Approximate values from a learned model for possibly hypothetical materials.

compound  space group  method  high-frequency edge of the phonon DOS [cm⁻¹]
AgPdAuSiSe4  C2  ML-r2SCAN meta-GGA  439
ZnInAgIr  Cccm  ML-r2SCAN meta-GGA  211
ZrFeC  P-62m  ML-r2SCAN meta-GGA  619
Cu2MgTiS4  I-42m  ML-r2SCAN meta-GGA  447
ScHf3P4  P2/c  ML-r2SCAN meta-GGA  370
RhP4  C2/c  ML-r2SCAN meta-GGA  496
Rb3Y2Br9  R-3c  ML-r²SCAN+rVV10  252
yavapaiite-type BaTi(PO4)2  -  ML-r²SCAN+U  1231
NdBiO3  R-3  ML-r2SCAN meta-GGA  587
Cs2TiGe7B4O23  P-1  ML-r2SCAN meta-GGA  1203
Cs3LaNd2Pd3O9  C2/m  ML-r2SCAN meta-GGA  685
1:2 ordered perovskite Ba3MgTa2O9  -  ML-r2SCAN meta-GGA  814
TeZnSSe3  Cm  ML-r²SCAN+rVV10  391
Zn4Cu2Hg2Se7O  Pnma  ML-r2SCAN meta-GGA  462
MnAlRhI5  P-1  ML-r²SCAN+U+rVV10  367
Cu5As5Pt3Se2  C2/m  ML-r2SCAN meta-GGA  261
Si2CN  R-3m  ML-r2SCAN meta-GGA  987
Sr3BN3  P4/mmm  ML-r2SCAN meta-GGA  1805
Hf2CN  R-3m  ML-r2SCAN meta-GGA  661
cubic ZnO2  -  ML-r2SCAN meta-GGA  885
Rb2NiTeO6  P-3m1  ML-r²SCAN+U  746
Ca2CuUO6  I4/m  ML-r2SCAN meta-GGA  763
KIn3Cr2O8(OH)6  R-3m  ML-r2SCAN meta-GGA  3684
Cs8Sb6O19  I4/m  ML-r2SCAN meta-GGA  764